# Surrogate-model predictions for materials that may not exist (not simulated directly)

| crystal | theory | interfacial energy γ [J m-2] |
|---|---|---|
| NiAl/Si (001) Schottky contact, with interfacial Ba | ML-r2SCAN meta-GGA | 1.04 |
| ZrCr₂/ZnS (001) Schottky contact | ML-r2SCAN meta-GGA | -0.23 |
| Zr2Ag on Ge(111) | ML-r2SCAN meta-GGA | -1.17 |
| LaRu₂/AlGaN₂ (0001̄) Schottky contact | ML-r2SCAN meta-GGA | 0.33 |